# Surrogate-model predictions for real and hypothetical materials

We ran ML-HSE06 + spin-orbit coupling on GaP/In0.125Ga0.875Sb on Ge(110) (remark: this method failed a lab check) and found that its band offset VBM(GaP) − VBM(In0.125Ga0.875Sb) is -1.53 eV.

We ran ML-HSE06 + spin-orbit coupling on the In0.625Al0.25Ga0.125As/MgSeTe (Te fraction 0.0625) heterojunction on a (110) InP substrate (remark: this method failed a lab check) and found that its band offset VBM(In0.625Al0.25Ga0.125As) − VBM(MgSe0.9375Te0.0625) is 1.52 eV.

When the CdZnO (Cd fraction 0.125)/InGaN (In fraction 0.25) heterojunction on a (0001) ZnO substrate is calculated with ML-HSE06 + spin-orbit coupling (remark: this method failed a lab check), the band offset VBM(Cd0.125Zn0.875O) − VBM(In0.25Ga0.75N) is -0.09 eV.

When In0.4375Al0.25Ga0.3125As0.4375Sb0.5625/In0.75Al0.25P on In0.25Ga0.75As(001) is calculated with ML-HSE06 + spin-orbit coupling (remark: this method failed a lab check), the band offset VBM(In0.4375Al0.25Ga0.3125As0.4375Sb0.5625) − VBM(In0.75Al0.25P) is 1.23 eV.

We ran ML-HSE06 + spin-orbit coupling on the In0.8125Al0.1875As0.25P0.75/In0.125Al0.25Ga0.625As heterojunction on a (001) InP substrate (remark: this method failed a lab check) and found that its band offset VBM(In0.8125Al0.1875As0.25P0.75) − VBM(In0.125Al0.25Ga0.625As) is -0.40 eV.

We ran ML-HSE06 + spin-orbit coupling on the GaAs/InGaAs (In fraction 0.6875) heterojunction on a (001) In0.625Al0.375As substrate (remark: this method failed a lab check) and found that its band offset VBM(GaAs) − VBM(In0.6875Ga0.3125As) is 0.18 eV.

When the InGaSb (In fraction 0.0625)/CdMgTe (Cd fraction 0.75) heterojunction on a (001) CdTe substrate is calculated with ML-HSE06 + spin-orbit coupling (remark: this method failed a lab check), the band offset VBM(In0.0625Ga0.9375Sb) − VBM(Cd0.75Mg0.25Te) is 1.01 eV.

When the Al0.1875Ga0.8125As0.8125Sb0.1875/In0.25Al0.75As0.75P0.25 heterojunction on a (001) Zn0.25Mg0.75S substrate is calculated with ML-HSE06 + spin-orbit coupling (remark: this method failed a lab check), the band offset VBM(Al0.1875Ga0.8125As0.8125Sb0.1875) − VBM(In0.25Al0.75As0.75P0.25) is 0.67 eV.

We ran ML-HSE06 + spin-orbit coupling on the SiGe (Ge fraction 0.90625)/SiGe (Ge fraction 0.8125) heterojunction on a (110) Si0.6875Ge0.3125 substrate (remark: this method failed a lab check) and found that its band offset VBM(Si0.09375Ge0.90625) − VBM(Si0.1875Ge0.8125) is 0.11 eV.

We ran ML-HSE06 + spin-orbit coupling on the InGaN (In fraction 0.125)/AlGaN (Al fraction 0.6875) heterojunction on a (0001) AlN substrate (remark: this method failed a lab check) and found that its band offset VBM(In0.125Ga0.875N) − VBM(Al0.6875Ga0.3125N) is 0.85 eV.

We ran ML-HSE06 + spin-orbit coupling on In0.125Al0.25Ga0.625As0.5625Sb0.4375/AlAs0.4375Sb0.5625 on GaSb(001) (remark: this method failed a lab check) and found that its band offset VBM(In0.125Al0.25Ga0.625As0.5625Sb0.4375) − VBM(AlAs0.4375Sb0.5625) is 0.31 eV.

We ran ML-HSE06 + spin-orbit coupling on the ZnCdSe (Zn fraction 0.3125)/In0.125Al0.625Ga0.25As0.5Sb0.5 heterojunction on a (001) Hg0.25Mg0.75Se substrate (remark: this method failed a lab check) and found that its band offset VBM(Zn0.3125Cd0.6875Se) − VBM(In0.125Al0.625Ga0.25As0.5Sb0.5) is -1.03 eV.